1. TaInSbSe (P3m1): ML-r2SCAN+rVV10 magnetic moment 0.000 μ_B/atom
2. Bi2MgS4 (R-3m): ML-r2SCAN shifted to the HSE06 gap with spin–orbit coupling maximum theoretical PV efficiency for a 0.5-micrometer-thick absorber (direct absorption only) 24.6 %
3. K3La2YO6 (C2/m): ML-r2SCAN shifted to the HSE06 gap α_dir(589 nm) 0.0 per μm
4. Sr3Y2LaCu3FeO12 (Amm2): ML-r2SCAN+U shifted to the HSE06 gap n at 589 nm 2.35